Within ML-r2SCAN+rVV10 with HSE06 band edges, a hcp Er(0001) contact to scheelite-type SrZnF4(001) (remark: this method failed a lab check; 4f levels left out) is found to have an electron barrier height of 0.88 eV.
Within ML-r2SCAN meta-GGA, crystalline HfW on amorphous Al2O3 with 4.5 O/nm² between them (remark: a learned potential made the glass) is found to have an unrelaxed work of separation of 2.90 J/m2.